Crystal	Symmetry	System	Functional	Remark	Result
monoclinic RbLuF4	P2_1/m	-	ML-DFT-r2SCAN	-	heat of formation -3.91 eV/atom
cubic VCo	Pm-3m	-	ML-r2SCAN, from the Fermi surface	-	⟨ωp⟩ 4.09 eV
GaN (10-10) covered by Pt5Ga3	-	-	ML-DFT-r2SCAN	-	interface energy 1.10 J/m²
tetragonal CsAu2In2	I4/mmm	-	ML-DFT-r2SCAN	-	heat of formation -0.33 eV/atom
hexagonal Hf2V6InPdC	P6_3/mmc	-	ML-DFT-r2SCAN	-	estimated energy band gap 0.00 eV
SrTiO3–CaHfO3 heterointerface, (001) orientation, at the in-plane lattice constant of KTa0.75Nb0.25O3	-	-	an ML model of a dielectric-dependent hybrid + spin-orbit coupling	this method failed a lab check	VBO (first layer − the second layer) 0.74 eV
tetragonal HfMgSc2CuAs7 (001)	P-4m2	-	ML-DFT-r2SCAN	-	surface energy 0.72 J/m²
monoclinic Tl3Cd2CuAs2Se8	C2/c	-	ML-DFT-r2SCAN	-	bulk modulus B 25.2 GPa
orthorhombic LaTaGe4 (110)	Cmmm	-	ML-DFT-r2SCAN	-	work function Φ 4.02 eV
trigonal Ba2CaS3	P-3m1	-	ML-DFT-HSE06	-	high-frequency dielectric constant 4.40
cubic Ni6MnO8	Fm-3m	neutral vacant oxygen site, at the O-rich extreme	ML-DFT-HSE06	-	formation energy E_f 3.79 eV
tetragonal Tl3C2NO6	P-4	-	ML-r2SCAN and HSE06	-	static dielectric constant ε0 16.2